Machine-learning estimates, not calculations

Compound  Theory  Ideal work of separation [J/m²]
OsAs$_{2}$(010) [Pnnm] grown on CaS(100) [Fm-3m]  surrogate r2SCAN+rVV10  0.4
GaS(0001) [P6$_{3}$/mmc] grown on PdSe$_{2}$(001) [Pbca]  surrogate r2SCAN+rVV10  0.3
LaRh$_{2}$(110) [Fd-3m] grown on TiC(100) [Fm-3m]  surrogate r2SCAN+rVV10  2.8
HfGe$_{2}$(001) [Cmcm] grown on Ni$_{2}$In$_{3}$(0001) [P-3m1]  surrogate r2SCAN+rVV10  1.7